Estimated by a model fitted to DFT

compound, method, remark, work of separation [J m-2]
I4/mcm Zr2Ni (110) on a R-3m CsICl2 (01-12) substrate, ML-predicted r²SCAN+rVV10, this method failed a lab check: work of separation, 2.75